Learned estimates of DFT results for possibly hypothetical materials:

orthorhombic Sn$_{7}$GeO$_{16}$ (space group Immm, orthorhombic), Zr substituting for O by ML-HSE (remark: further charges may be stable) → (+1/0) donor level below the conduction band 0.02 eV
tetragonal Cu$_{2}$BeSiTe$_{4}$ (space group I-42m, tetragonal), Cr substituting for Cu by ML-r2SCAN+rVV10 with HSE06 band edges (remark: further charges may be stable) → (+1/0) donor level below the conduction band 0.58 eV
tetragonal SrTiN$_{2}$ (space group P4/nmm, tetragonal), H interstitial by ML-HSE (remark: further charges may be stable) → (+1/0) donor level below the conduction band 0.00 eV
half-Heusler DyPtSb, Se substituting for Sb by ML-DD-RSH-CAM (remark: further charges may be stable; 4f levels left out) → (+1/0) donor level below the conduction band 0.00 eV
Y2BiAs3O12 (space group C2), interstitial Y by ML-r2SCAN with HSE06 band edges (remark: further charges may be stable) → (+1/0) donor level below the conduction band 1.70 eV
Cd4SeS3 (space group R3m), F on Se's site by ML-HSE (remark: further charges may be stable) → (+1/0) donor level below the conduction band 0.02 eV
cubic Li$_{3}$TaS$_{4}$ (space group P-43m, cubic), Ta-on-Li antisite by ML-HSE (remark: further charges may be stable) → (+1/0) donor level below the conduction band 1.95 eV
cubic GaN (space group F-43m, cubic), Si substituting for Ga by ML-r2SCAN with HSE06 band edges (remark: further charges may be stable) → (+1/0) donor level below the conduction band 0.03 eV
Mg7BeTe5Se3 (space group P-1), Te on Be's site by ML-r2SCAN+rVV10 with HSE06 band edges (remark: further charges may be stable) → (+1/0) donor level below the conduction band 2.36 eV
rhombohedral SnGe$_{7}$Te$_{8}$ (space group R3m, rhombohedral), Sb substituting for Sn by ML-r2SCAN+rVV10 with HSE06 band edges (remark: further charges may be stable) → (+1/0) donor level below the conduction band 0.02 eV
orthorhombic Li$_{4}$GeO$_{4}$ (space group Cmcm, orthorhombic), native O interstitial by ML-HSE (remark: further charges may be stable) → (+1/0) donor level below the conduction band 5.08 eV
rhombohedral CoS (space group R-3m, rhombohedral), S vacancy by ML-r2SCAN+rVV10 with HSE06 band edges (remark: further charges may be stable) → (+1/0) donor level below the conduction band 0.93 eV
chalcopyrite InGaAs$_{2}$, native Ga interstitial by ML-HSE (remark: further charges may be stable) → (+1/0) donor level below the conduction band 0.00 eV
monoclinic AlZn$_{6}$AgSe$_{5}$S$_{3}$ (space group P2, monoclinic), Sr substituting for Ag by ML-HSE (remark: further charges may be stable) → (+1/0) donor level below the conduction band 0.01 eV
monoclinic NaNb$_{3}$O$_{8}$ (space group P2$_{1}$/m, monoclinic), Nb-on-Na antisite by ML-HSE (remark: further charges may be stable) → (+1/0) donor level below the conduction band 0.38 eV
triclinic Sn$_{2}$(SO$_{4}$)$_{3}$ (space group P-1, triclinic), F substituting for O by ML-HSE (remark: further charges may be stable) → (+1/0) donor level below the conduction band 2.34 eV
monoclinic Ag$_{2}$In$_{2}$SeS$_{3}$ (space group C2, monoclinic), La substituting for Ag by ML-HSE (remark: further charges may be stable) → (+1/0) donor level below the conduction band 0.05 eV
Sr3Ca2Be5Se10 (space group P21/c), Se on Be's site by ML-r2SCAN with HSE06 band edges (remark: further charges may be stable) → (+1/0) donor level below the conduction band 2.61 eV
Cd2TeSe (space group Cm), Te on Se's site by ML-r2SCAN+rVV10 with HSE06 band edges (remark: further charges may be stable) → (+1/0) donor level below the conduction band 1.54 eV
hexagonal Ca$_{2}$CuZn$_{2}$P$_{3}$ (space group P6$_{3}$/mmc, hexagonal), La substituting for Ca by ML-r2SCAN with HSE06 band edges (remark: further charges may be stable) → (+1/0) donor level below the conduction band 0.08 eV
monoclinic Sr$_{2}$Sc$_{2}$O$_{5}$ (space group P2$_{1}$/m, monoclinic), Sr-on-Sc antisite by ML-r2SCAN with HSE06 band edges (remark: further charges may be stable) → (+1/0) donor level below the conduction band 4.28 eV
rhombohedral ZnBe$_{3}$Se$_{4}$ (space group R3m, rhombohedral), Zn-on-Se antisite by ML-HSE (remark: further charges may be stable) → (+1/0) donor level below the conduction band 1.60 eV
trigonal GaAlN$_{2}$ (space group P3m1, trigonal), Si substituting for Ga by ML-r2SCAN with HSE06 band edges (remark: further charges may be stable) → (+1/0) donor level below the conduction band 0.01 eV
monoclinic TaOP (space group Cc, monoclinic), F substituting for O by ML-r2SCAN with HSE06 band edges (remark: further charges may be stable) → (+1/0) donor level below the conduction band 0.02 eV
tetragonal Ca$_{2}$GeSiN$_{4}$ (space group I-4, tetragonal), Sb substituting for Ge by ML-r2SCAN with HSE06 band edges (remark: further charges may be stable) → (+1/0) donor level below the conduction band 1.56 eV
InGaSeS2 (space group Cmc21), S on Se's site by ML-HSE (remark: further charges may be stable) → (+1/0) donor level below the conduction band 2.25 eV
monoclinic Lu$_{2}$OS$_{2}$ (space group P2$_{1}$/c, monoclinic), Cl substituting for S by ML-r2SCAN with HSE06 band edges (remark: further charges may be stable) → (+1/0) donor level below the conduction band 0.09 eV
tetragonal Ca$_{2}$TiO$_{4}$ (space group P4$_{3}$22, tetragonal), Nb substituting for Ti by ML-r2SCAN with HSE06 band edges (remark: further charges may be stable) → (+1/0) donor level below the conduction band 0.92 eV
BaS2 (space group C2/c), I on S's site by ML-r2SCAN+rVV10 with HSE06 band edges (remark: further charges may be stable) → (+1/0) donor level below the conduction band 1.12 eV
Ag2HgSnTe2Se2 (space group C2), Sm on Hg's site by ML-HSE (remark: further charges may be stable; 4f levels left out) → (+1/0) donor level below the conduction band 0.01 eV
monoclinic BeSiO$_{3}$ (space group Cc, monoclinic), Cu substituting for Be by ML-r2SCAN+rVV10 with HSE06 band edges (remark: further charges may be stable) → (+1/0) donor level below the conduction band 7.07 eV
cubic Al$_{4}$SbAs$_{3}$ (space group P-43m, cubic), Hf substituting for Al by ML-r2SCAN+rVV10 with HSE06 band edges (remark: further charges may be stable) → (+1/0) donor level below the conduction band 0.12 eV